# Neural-network predictions for possibly hypothetical materials

When hexagonal Rb3Zr2Cl9 (P63/mmc) is calculated with ML-r2SCAN+rVV10, the minimum lattice thermal conductivity is 0.37 W/(m K).